Estimates, from a fitted model

Pnma RbMg0.9Zn0.1VO4 (room temperature) — ML-estimated static dielectric constant: 6.2
Li2Se2S3O14 (room temperature) — ML-estimated static dielectric constant: 9.6
RuC5BrO5 (room temperature) — ML-estimated static dielectric constant: 5.3
SrC1.05Si5.95N10 (room temperature) — ML-estimated static dielectric constant: 10.1